According to ML-r²SCAN, Sc2Au2S [P-6c2] has a width of the largest phonon bandgap of 20 cm-1.
According to ML-r²SCAN, Hf<sub>4</sub>CuInN<sub>2</sub> [P-6m2] has a Young modulus of 233 GPa.
At the ML-r²SCAN level, CoAl4 [Cmmm] shows an energy of the lowest-lying plasmon of 17 eV.
At the ML-r²SCAN+rVV10 level, Ti16H12Rh2N8 [P-1] shows an average sound speed v<sub>avg</sub> of 4.6 km s⁻¹.
According to ML-r²SCAN, HfRh<sub>6</sub>Cu<sub>5</sub> [Cmmm] has a Fermi-surface rms average of v<sub>F</sub> of 3.0 ×10⁵ m/s.
At the ML-r²SCAN level, SrAl<sub>24</sub>Cr<sub>7</sub>Si<sub>8</sub> [C2] shows an E(lowest non-FM order) − E(FM) of -20 meV per magnetic atom.
At the ML-r²SCAN level, Sr<sub>2</sub>WN<sub>3</sub> [P-1] shows an estimated hydrostatic deformation potential of the lowest direct gap (dE/d ln V) of 0.7 eV.
According to ML-r²SCAN, SrHf<sub>6</sub>V<sub>4</sub>Zn<sub>2</sub>Rh<sub>2</sub> [P-62m] has an imaginary part of the dielectric constant due to interband transitions at 1.5 eV of 29.
According to ML-r²SCAN, Ti<sub>6</sub>Rh<sub>5</sub>Ge [Immm] has an estimated energy gap including spin-orbit interaction of 0.0 eV.
At the ML-r²SCAN and HSE06 level, KDy<sub>6</sub>Mn<sub>2</sub>Al<sub>2</sub>CuS<sub>15</sub> [P6<sub>3</sub>] shows a highest piezoelectric harvester figure of merit of 1.2 GPa.
At the ML-r²SCAN level, Cd<sub>4</sub>B<sub>6</sub>O<sub>12</sub>Te [I-43m] shows a maximum clamped-film piezoelectric constant e<sub>31</sub>,f of 0.19 C/m².
According to ML-r²SCAN, Ra<sub>2</sub>InAlO<sub>5</sub> [Cmc2<sub>1</sub>] has an estimated hydrostatic deformation potential of the lowest direct gap (dE/d ln V) of -3.8 eV.